Machine-learning estimates, not calculations

Task: estimate the estimated r2SCAN+rVV10 result for Pbcn MgNb2O6(100) on P63/mmc InGaO3(0001).
Answer: work of separation 1.25 J/m²

Task: estimate the estimated r2SCAN+rVV10 result for the hexagonal ruthenium(0001)/cubic aluminum(100) interface.
Answer: work of separation 4.66 J/m²

Task: estimate the estimated r2SCAN+rVV10 result for the orthorhombic Cu₂HgSiS₄(010)/cubic strontium oxide (100) interface.
Answer: work of separation 0.44 J/m²

Task: estimate the estimated r2SCAN+rVV10 result for Fm-3m RbH(110) on Imma NiFe2O4(100) [spinel (110)].
Answer: work of separation 1.1 J/m²